Machine-learning estimates, not calculations

wurtzite GaN in P63mc, Sr on Ga's site next to interstitial Ga by surrogate HSE06 => pairing energy (positive = bound) for neutral defects 3.54 eV
monoclinic HfO2, Sc(Hf)–Ta(Hf) complex by ML-predicted HSE06 (remark: shallow levels aren't counted) => (0/−1) defect level below the bottom of the conduction band 0.9 eV